Within ML-r²SCAN, GaFe$_{3}$Ta$_{2}$ (P6$_{3}$/mmc) is found to have a √⟨v_F²⟩ of 2.05 ×10⁵ m/s.
Within ML-HSE, Cr$_{2}$GdKO$_{8}$ (P-3) is found to have a predicted SOC-corrected minimum direct gap of 4.11 eV.
In$_{2}$CuPd$_{4}$La (R-3m) was studied in ML-r²SCAN, where its ε$_{2}$^inter(3 eV) equals 9.0.
Ti$_{2}$Tl$_{2}$O$_{7}$ (P2$_{1}$/m) (300 K) was studied in ML-r²SCAN, where its percentage contribution of tunneling to thermal conductivity equals 28.4.
Within ML-r²SCAN+rVV10 with HSE06 band edges, a hexagonal AlN(11-20)/rhombohedral BaGeF$_{6}$(11-20) heterostructure is found to have a band offset CBM(AlN) − CBM(BaGeF$_{6}$) of 1.48 eV.
Within ML-r²SCAN, Ru$_{4}$Cr$_{2}$Zr$_{6}$Mg$_{3}$ (Pnma) is found to have an unscreened free-electron (Drude) plasma energy of 2.06 eV.
Within ML-r²SCAN, MnP$_{3}$ (Pmmn) is found to have a max. phonon frequency of 502 cm^-1.
CaAlGeH (P3m1) was studied in ML-r²SCAN, where its IR intensity of the most intense mode equals 3426 km/mol.
Within ML-r²SCAN, MoMgPTe$_{2}$ (Cmc2$_{1}$) is found to have a 12 component of the elastic stiffness tensor in Voigt notation of 33 GPa.
Within ML-r²SCAN+rVV10 shifted to the HSE06 gap, Sc$_{2}$Sr$_{4}$S$_{5}$F$_{4}$ (Amm2) is found to have a direct optical absorption onset E$_{onset}$ at 10 μm⁻¹ of 3.87 eV.
Within ML-r²SCAN+rVV10 with HSE06 band edges, a S-on-Sb antisite in Sb$_{2}$SSe$_{2}$ (R3m) (remark: further charges may be stable) is found to have a donor ionization energy (+1/0) of 0.55 eV.
Within ML-r²SCAN+U shifted to the HSE06 gap, CaTi2IrO8 (Cmmm) is found to have a static refractive index n(0) of 2.98.